Estimates, from a fitted model

# ML-estimated band gap [eV]; ML-estimated Young's modulus [GPa]; ML-estimated rigidity [GPa]
Nb0.19Ti0.5N0.81O1.5 | 2.6, 112, 42.5
H2TeBr6 | 2.5, 14.2, 5.5
MgZn2S6 [P42/mnm] | 2.8, 95, 36.5
KLa2O6Sb [P21/c] | 4.2, 119, 46.8
Na2MnSi2Te6 | 1.4, 24.1, 9.4
Rb2Hg2PdF8 [C2/m] | 3.0, 38.2, 14.2
K3Ta2Se11O | 1.7, 25.1, 9.9
Cu1.85Zn0.66Cd0.396Mn0.044SnS4.1 | 1.4, 70, 26.4
C5Cl3.68Br0.32 | 2.8, 11.7, 4.60
SrCaCuWO6 | 2.3, 159, 62
PrSeBr | 2.6, 49.2, 19.0
BaCuSbO3 | 2.2, 58, 22.2
EuMg0.15Zn1.85Sb2 | 0.45, 56, 22.4
In0.06Ga0.94N | 3.0, 264, 109
Na0.5Zn2.5InS4 | 2.9, 63, 23.3
MgTa2Pb3O9 | 3.7, 154, 62
AgMoPSe6 | 1.5, 31.7, 12.3
Rb2ZrAg2Te4 | 1.7, 26.1, 10.0
Cs2W0.08Pt0.92Br6 | 1.8, 15.8, 6.3
Ca2FeBrO3 | 2.2, 93, 35.6
CrAg3BrO4 [P4/nmm] | 1.7, 32.3, 12.4
OsH0.01As0.99S | 1.3, 289, 123
Ag3SI0.76Cl0.24 | 1.1, 29.1, 10.7
NaInBr4O12 | 4.8, 36.0, 14.5
NiBiBrO2 | 2.3, 69, 27.2
Si2In1.8Fe0.2O7 | 4.1, 186, 68
NaCu3Bi2Se5 | 0.57, 48.4, 19.1
K3In3Ge7Se20 | 2.2, 31.8, 12.1
AlV2NdO8 | 3.1, 129, 48.9
La2O5SeSr3 | 3.7, 107, 41.5
RbZnSeO3F | 4.9, 48.4, 18.8
CrBr2.4Cl0.6 | 1.7, 32.3, 12.6